README: all listed values are machine-learned estimates of what the stated method would give and should not be cited as calculations or measurements. Some random noise has been added.

With exchange and correlation described by ML-estimated HSE06, the defect-defect binding energy for the Ga vacancy in zinc-blende GaAs after capturing one Ti atom in an interstitial position (remark: all defects neutral) is 4.00 eV.
Within ML-estimated HSE06, the binding energy (cost of moving the two defects far apart, all species neutral) for 3C-SiC containing the Au_i defect and substitutional Pt on the Si site as nearest neighbours comes to 2.4 eV.
At the ML-estimated HSE06 level, the binding energy (energy released when two neutral defects form a neutral pair) for the nearest-neighbour pair of a single Au atom replacing Si and a single S atom replacing C in SiC (P63mc) is 4.2 eV.
Estimated separation energy per unit area (after relaxation, impurity kept on the side that minimizes the energy) for the Pd(001)/Si3N4(0001) (β-silicon nitride structure) interface after the addition of 4.0 atoms/nm² of Ti (remark: this method failed its lab check) (ML-estimated r2SCAN+rVV10): about 2.7 J/m2.
The value we adopt for the ML-estimated HSE06 pair binding strength (energy by which the neutral pair lies below its separate neutral constituents) of Cu occupying one Si site paired with an extra N atom between lattice sites at nearest-neighbour distance in silicon is 1.2 eV.
At the ML-estimated r2SCAN level, the segregation energy for the In-on-Si substitution placed at the amorphous Dy2O3-on-SiGe(001) interface (remark: an idealized interface; a learned potential made the glass) is -0.15 eV.
Note on the B-on-W substitution adjacent to one Fe atom adsorbed on the sheet in monolayer WSe2: pair stabilization energy (energy saved by combining two neutral defects into a neutral complex) with ML-estimated HSE06 is 4.4 eV.
The ML-estimated HSE06 data give the binding energy for a vacancy left by a missing Sr atom in the first coordination shell of the Zn_Sr substitutional defect in SrTiO3 (I4/mcm) (remark: all defects neutral) as about 0.0 eV.
With ML-estimated r2SCAN+rVV10, the relaxed work of separation (impurity left on the energetically preferred surface) for an interface holding 1.1e15 F atoms per square centimetre between Cr(110) and α-cristobalite-type SiO2(101) (remark: this method failed a lab check: a work of adhesion's change between two substrates) is 0.41 J/m².
